Formula	Symmetry	Method	Localized surface plasmon resonance quality factor −ε1/ε2 at 633 nm
Mn₇V₂Ge₃Pd₃Rh₂	P6₃/mmc	ML-r2SCAN	0.04